Estimated by a model fitted to DFT

Q: What does estimated HSE06 give for the Si_{O}–N_{i} pair in baddeleyite-type HfO2 (remark: shallow levels aren't counted)?
A: The transition level below conduction band (-3/-5) is 1.13 eV.

Q: What does ML-predicted HSE06 give for the Y_{Zr}–F_{i} pair in HfZrO4 in Pc (an ordered alloy) (remark: shallow levels aren't counted)?
A: The transition level below conduction band (0/-1) is 4.31 eV.

Q: What does ML-HSE06 give for the Sn_{Ga}–N_{i} pair in beta-Ga2O3 (remark: shallow levels aren't counted)?
A: The transition level below conduction band (+1/0) is 1.97 eV.